crystalline MoZnN2/HfSiO4 stack by ML-r²SCAN (remark: a learned potential made the glass; this method failed a lab check) → effective work function (EWF) 4.3 eV
Zn4CrRhN2O4 (space group P1) by ML-r²SCAN+rVV10 → heat of formation -1.1 eV atom⁻¹
B2MgCl8 (space group C2/c) by ML-r²SCAN+U+rVV10 → heat of formation -1.3 eV atom⁻¹
amorphous Sn17.9In13.8La4.7O63.6 by ML-r²SCAN+rVV10 (remark: a learned potential made the glass) → Young's modulus (Y) 112 GPa